Estimated by a model fitted to DFT

formula & method & remark & work of separation [J/m²] \\
\hline
TiSe(10-10) deposited on Li3Sb(110) & ML-predicted r2SCAN+rVV10 & this method failed a lab check: work of separation & 1.1 \\
CaCrO4(110) deposited on KCl(100) & ML-predicted r2SCAN+rVV10 & - & 0.3 \\
VB2(10-11) deposited on hexagonal BN(0001) & ML-predicted r2SCAN+rVV10 & this method failed a lab check: work of separation & 0.4 \\
V3Ge(111) deposited on ZnWO4(110) & ML-predicted r2SCAN+rVV10 & this method failed a lab check: work of separation & 3.2 \\
La(001) on YB6(111) (calcium hexaboride structure) & ML-predicted r2SCAN+rVV10 & this method has passed no lab check, and failed one on pairs that react & 2.1 \\
Au(100) deposited on RbTbSe2(10-14) & ML-predicted r2SCAN+rVV10 & this method failed a lab check: work of separation & 0.8 \\
MnSb(10-10) deposited on ScGe(111) & ML-predicted r2SCAN+rVV10 & - & 1.6 \\
Fm-3m PaAs(100) on Pm-3m NiAl(111) & ML-predicted r2SCAN+rVV10 & - & 2.7 \\
Sn(110) deposited on ThGe(100) & ML-predicted r2SCAN+rVV10 & - & 1.5 \\
Fe(110) on B-terminated VB2(0001) & ML-predicted r2SCAN+rVV10 & this method has passed no lab check, and failed one on pairs that react & 5.1 \\
Fm-3m Au(100) on R-3m Ti8C5(01-12) & ML-predicted r2SCAN+rVV10 & - & 2.8 \\
TiSi2(001) (Fddd) deposited on hexagonal La(0001) & ML-predicted r2SCAN+rVV10 & - & 2.7 \\